Crystal  Space group  Theory  Bulk modulus K [GPa]
Ca5Mo4SbO8F21  P1  ML-r²SCAN  39.1
LiNiCuSn  F-43m, #216  ML-r2SCAN+rVV10  115
Ca<sub>2</sub>Pd<sub>2</sub>Bi  P4mm, #99  ML-r²SCAN  56
GdRhO<sub>3</sub>  I4<sub>1</sub>32, #214  ML-r²SCAN  175